# Properties predicted by machine learning for real and hypothetical materials (not calculations)

- CrMoSe2S2 [P-6m2]: ML-r2SCAN+rVV10 Young's modulus 74 GPa
- Cd3Te2S [Cc, No. 9]: ML-r2SCAN+D4 Young's modulus 40.6 GPa
- V5TaSi4 [P4/mbm, No. 127]: ML-r2SCAN meta-GGA Young's modulus 320 GPa
- BiCaF7 [Imma, No. 74]: ML-r2SCAN+rVV10 Young's modulus 51 GPa
- SrNb3F9 [P-1, No. 2]: ML-r2SCAN meta-GGA Young's modulus 43.3 GPa
- PrMg2CrIn4S11 [Pnma]: ML-r2SCAN meta-GGA Young's modulus 86 GPa
- Ti6AlSb [Amm2]: ML-DFT (PBEsol) Young's modulus 135 GPa
- LuLa16ScGa6O36 [Cm]: ML-r2SCAN meta-GGA Young's modulus 154 GPa
- ZnVO4 [Cmmm]: ML-r2SCAN meta-GGA Young's modulus 168 GPa
- SrY13Fe2C2N8 [P4mm, No. 99]: ML-r2SCAN meta-GGA Young's modulus 178 GPa
- ordered Cs0.5K1.5S [Pmc21, No. 26]: ML-r2SCAN+rVV10 Young's modulus 25.1 GPa
- NaCaCrF6 [P-31c]: ML-r2SCAN+U Young's modulus 63 GPa